* Ge(001)/Pt3Te4 interface: ML-r²SCAN interface energy 0.44 J/m²
* Hf2FeAs2 (P63/mmc): ML-r²SCAN plasma frequency 2.09 eV
* junction between Al0.0625Ga0.9375As0.4375Sb0.5625 and CdSeTe (Te content 37.5%) grown on InP(001): ML-HSE06 with spin–orbit coupling (remark: this method failed a lab check) electron barrier from the first layer into the second -0.40 eV
* α-Ga2O3(11-20)/ZrPd3 interface: ML-r²SCAN interface energy -0.68 J/m²
* Sr(111) in contact with Co2Si-structured Ni2Si(210): ML-r²SCAN+rVV10 (remark: this method failed a lab check) work of separation 2.25 J/m²
* BaCa3Mn (Cm, #8): ML-r²SCAN plasma frequency 1.49 eV
* non-crystalline Ge0.29Te0.25Se0.46: ML-r²SCAN+rVV10 (remark: a learned potential made the glass) density 4.60 g/cm³
* Sr6PbO8 (Fm-3m), (210) surface: ML-r²SCAN surface energy 0.97 J/m2